non-crystalline silicon-antimony-phosphorus-sulfur (7 at.% Si, 32 at.% Sb, 36 at.% P and 25 at.% S) by ML-r2SCAN with HSE06's shift (remark: a learned potential made the glass; this method failed a lab check) → predicted Tauc gap 0.66 eV
SnMg4O5 (I4/mmm, no. 139) by ML-r2SCAN+rVV10 → hole mass 0.41 m_e
InTcMg(107) slab (I4mm, no. 107) by ML-RPBE → adsorption energy of O by RPBE -0.95 eV
amorphous SiO2/HfO2 stack with an oxide layer whose cations are 75% tungsten and 25% rubidium by ML-r2SCAN (remark: a learned potential made the glass; this method failed a lab check; the HfO2 is largely crystalline) → threshold shift -0.877 V
non-crystalline B-doped Ta2O5 (12 cation % B) by ML-r2SCAN+rVV10 (remark: a learned potential made the glass) → density 6.98 g/cm³
Al3Mo2(013) slab (Immm, no. 71) by ML-r2SCAN → work function 4.40 eV
In0.1875Al0.8125As0.8125Sb0.1875/Mg0.875Cd0.125S interface grown on In0.125Ga0.875As(001) by ML-HSE06+SOC (remark: this method failed a lab check) → electron barrier from the first layer into the second -0.02 eV
Sc2B3N5(100) slab (C2, no. 5) by ML-r2SCAN → ionization energy 4.54 eV